{"formula": "Ba2InPaO6", "sg": "Fm-3m, cubic", "xc": "ML-r2SCAN", "distance to the next conduction band [eV]": 0.20}
{"formula": "Ba2Sr2As3HF24", "sg": "P-1", "xc": "ML-r2SCAN", "distance to the next conduction band [eV]": 0.52}